Estimated by a model fitted to DFT

estimated r2SCAN predicts that As_O bound to a nearest-neighbour O vacancy [+1] in HfO2 (polar orthorhombic) has a migration enthalpy of 2.05 eV.
ML-predicted r2SCAN predicts that the +1 state of Pt in interstitial configuration in wurtzite AlN has a migration barrier of 1.14 eV.
ML-estimated r2SCAN gives mobile interstitial Y in the +3 charge state in GaN (wurtzite) a rate-limiting migration barrier of 1.59 eV.
estimated HSE06 gives the interstitial H atom [-1] in InP (F-43m) (zinc-blende) a long-range migration barrier of 1.13 eV.